Properties predicted by machine learning for materials that may not exist:

We ran ML-r2SCAN on the (112) surface of Ba3AlO4F (I4/mcm) (from the bulk band edges) and found that its ionization potential (IP) is 2.89 eV.
We ran ML-HSE06 on a Ba₅P₄(100) slab (No. 64) (from the bulk band edges) and found that its ionization potential (IP) is 4.37 eV.
We ran ML-r2SCAN on a ZnAc₄O₇(001) slab (No. 15) (from the bulk band edges) and found that its ionization potential (IP) is 4.83 eV.
When a TlIn₅S₆(100) slab (No. 11) (from the bulk band edges) is calculated with ML-HSE06, the ionization potential (IP) is 5.89 eV.
When a bismuth tellurochloride(100) slab (No. 62) (from the bulk band edges) is calculated with ML-HSE06, the ionization potential (IP) is 6.24 eV.
We ran ML-r2SCAN+rVV10 on a BaYCuS₃(001) slab (No. 63) (from the bulk band edges) and found that its ionization potential (IP) is 4.40 eV.
When a CdBe₃Te₄(102) slab (No. 121) (from the bulk band edges) is calculated with ML-r2SCAN+rVV10, the ionization potential (IP) is 5.42 eV.
We ran ML-r2SCAN on a Na₅Sr₃TlS₃F₂₆(100) slab (No. 118) (from the bulk band edges) and found that its ionization potential (IP) is 7.20 eV.
We ran ML-r2SCAN+rVV10 on a Cs₂HgSiTe₄(001) slab (No. 2) (from the bulk band edges) and found that its ionization potential (IP) is 4.25 eV.
We ran ML-r2SCAN on a Ca₂Sb₂O₂Se₃(001) slab (No. 12) (from the bulk band edges) and found that its ionization potential (IP) is 4.60 eV.
When a LiMgGaP₂(111) slab (No. 43) (from the bulk band edges) is calculated with ML-HSE06, the ionization potential (IP) is 4.60 eV.
When a C₁₃H₉N₃O₂(001) slab (No. 4) (from the bulk band edges) is calculated with ML-HSE06, the ionization potential (IP) is 6.08 eV.
We ran ML-HSE06 on a BaCrF₆(11-1) slab (No. 12) (from the bulk band edges) and found that its ionization potential (IP) is 9.65 eV.
When the (331) surface of K2PdCl6 (Fm-3m) (from the bulk band edges) is calculated with ML-HSE06, the ionization potential (IP) is 8.20 eV.
When the (100) surface of KWO3Cl (P21/m) (from the bulk band edges) is calculated with ML-r2SCAN, the ionization potential (IP) is 6.58 eV.
We ran ML-r2SCAN on a Be₂InSbN₄(010) slab (No. 31) (from the bulk band edges) and found that its ionization potential (IP) is 5.71 eV.
We ran ML-HSE06 on the (010) surface of FeTi2NbO8 (Amm2) (from the bulk band edges) and found that its ionization potential (IP) is 8.14 eV.
When a CaCuInTe₃(101) slab (No. 1) (from the bulk band edges) is calculated with ML-HSE06, the ionization potential (IP) is 5.43 eV.
When an ordered Rb₀.₅K₁.₅CdPb(101) slab (No. 6) (from the bulk band edges) is calculated with ML-HSE06, the ionization potential (IP) is 2.46 eV.
We ran ML-HSE06 on an Os₃As₂S₄(010) slab (No. 14) (from the bulk band edges) and found that its ionization potential (IP) is 5.51 eV.
We ran ML-r2SCAN+U on the (100) surface of Bi2MnVSe6 (P1) (from the bulk band edges) and found that its ionization potential (IP) is 5.19 eV.
We ran ML-HSE06 on a PbAc₂S₄(112) slab (No. 122) (from the bulk band edges) and found that its ionization potential (IP) is 5.44 eV.
When the (111) surface of Sn2BrF3 (Cmcm) (from the bulk band edges) is calculated with ML-r2SCAN, the ionization potential (IP) is 6.00 eV.
We ran ML-r2SCAN on a β-YF3-type lutetium fluoride(101) slab (from the bulk band edges) and found that its ionization potential (IP) is 9.68 eV.
We ran ML-HSE06 on a bismuth oxyselenide(001) slab (No. 15) (from the bulk band edges) and found that its ionization potential (IP) is 5.36 eV.
When a BiCuO₃(11-1) slab (No. 14) (from the bulk band edges) is calculated with ML-HSE06, the ionization potential (IP) is 6.59 eV.
We ran ML-HSE06 on the (110) surface of AgScZrS4 (Imma) (from the bulk band edges) and found that its ionization potential (IP) is 6.06 eV.
We ran ML-r2SCAN on a Mg₂BeO₃(11-21) slab (No. 189) (from the bulk band edges) and found that its ionization potential (IP) is 5.54 eV.
We ran ML-HSE06 on an ordered Ge₂Te₁.₅S₁.₅(11-21) slab (No. 150) (from the bulk band edges) and found that its ionization potential (IP) is 5.67 eV.
We ran ML-r2SCAN on a CoSc₇Cl₁₂(31-42) slab (No. 148) (from the bulk band edges) and found that its ionization potential (IP) is 3.75 eV.
We ran ML-r2SCAN on a barium sulfate(11-20) slab (No. 160) (from the bulk band edges) and found that its ionization potential (IP) is 7.07 eV.
We ran ML-r2SCAN on a CsYSiO₄(001) slab (No. 14) (from the bulk band edges) and found that its ionization potential (IP) is 4.08 eV.